Surrogate-model predictions

| crystal | method | separation work [J m-2] |
|---|---|---|
| C15 YNi₂(110) on top of hexagonal Pt₂Ge(101̄0) | ML-estimated r2SCAN+rVV10 | 3.88 |